Estimated by a model fitted to DFT

hexagonal Pd2Si(11-21) on orthorhombic BeSiN2(100) by estimated r2SCAN+rVV10 (remark: this method failed a lab check: work of separation) => work per unit area to separate the interface into two free surfaces 2.57 J/m2
tetragonal NbPd3(001) on tetragonal SrGa4(101) by estimated r2SCAN+rVV10 => work per unit area to separate the interface into two free surfaces 3.16 J/m2
orthorhombic ScGe2(010) on monoclinic Ta2O5(110) by estimated r2SCAN+rVV10 (remark: this method failed a lab check: work of separation) => work per unit area to separate the interface into two free surfaces 1.72 J/m2
tetragonal MoSi2(101) on CsCl-type ThTe(100) by estimated r2SCAN+rVV10 => work per unit area to separate the interface into two free surfaces 3.59 J/m2
bcc Mo(100) on tetragonal ZrSiS(001) by estimated r2SCAN+rVV10 => work per unit area to separate the interface into two free surfaces 2.5 J/m2
Ga(010) on GaPO4(01−12) (berlinite structure) by estimated r2SCAN+rVV10 (remark: this method failed a lab check: a work of adhesion's change between two substrates) => reversible work per unit area to separate the interface into two free surfaces 1.08 J/m2
orthorhombic BaPd(010) on hexagonal Pd2Si(10-10) by estimated r2SCAN+rVV10 => work per unit area to separate the interface into two free surfaces 1.79 J/m2
Fe(110) on MoO2(100) (tugarinovite structure) by estimated r2SCAN+rVV10 (remark: this method has passed no lab check, and failed one on pairs that react) => reversible work per unit area to separate the interface into two free surfaces 2.62 J/m2
tetragonal Nb5Ge3(101) on trigonal MgBe2N2(0001) by estimated r2SCAN+rVV10 (remark: this method failed a lab check: work of separation) => work per unit area to separate the interface into two free surfaces 1.81 J/m2
cubic CaSe(100) on cubic AlAs(110) by estimated r2SCAN+rVV10 => work per unit area to separate the interface into two free surfaces 0.33 J/m2
hexagonal Nb3Te4(10-10) on tetragonal ZrO2(100) by estimated r2SCAN+rVV10 (remark: this method failed a lab check: work of separation) => work per unit area to separate the interface into two free surfaces 1.54 J/m2
AuCu3-type TmIn3(111) on cubic FeRh(111) by estimated r2SCAN+rVV10 => work per unit area to separate the interface into two free surfaces 2.98 J/m2
Fm-3m Pt(110) on I41/a CaZnF4(112) by estimated r2SCAN+rVV10 (remark: this method failed a lab check: work of separation) => work per unit area to separate the interface into two free surfaces 0.81 J/m2
hcp Os(0001) on hexagonal ScTe(10-10) by estimated r2SCAN+rVV10 => work per unit area to separate the interface into two free surfaces 1.74 J/m2
cubic HfRu(100) on tetragonal CdZnTe2(100) [zincblende (110)] by estimated r2SCAN+rVV10 (remark: this method failed a lab check: work of separation) => work per unit area to separate the interface into two free surfaces 2.18 J/m2
orthorhombic Zr3AlN(021) on tetragonal AgGaSe2(101) by estimated r2SCAN+rVV10 (remark: this method failed a lab check: work of separation) => work per unit area to separate the interface into two free surfaces 2.32 J/m2